Machine-learning estimates, not calculations

crystal, space group, case, method, result
zinc-blende GaAs, -, defect pair of O on the As site and O on the As site (O_As–O_As), ML-predicted hybrid DFT (HSE06), binding energy (positive if they attract) (between neutral defects) 1.29 eV
4H-SiC, -, defect pair of Au on the Si site and a Si monovacancy (Au_Si–V_Si), ML-predicted hybrid DFT (HSE06), binding energy (positive if they attract) (Au_Si(0) + v_Si(0) → Au_Si–v_Si(0)) 1.18 eV
bixbyite In2O3, Ia-3, Ca on In's site next to Re on In's site, ML-hybrid DFT (HSE06), binding energy (positive if they attract) (Ca_In(-1) + Re_In(+4) → Ca_In–Re_In(+3)) 1.66 eV
2H-WS2, -, defect pair of P on the S site and Se on the S site (P_S–Se_S), ML-hybrid DFT (HSE06), binding energy (positive if they attract) (between neutral defects) -0.05 eV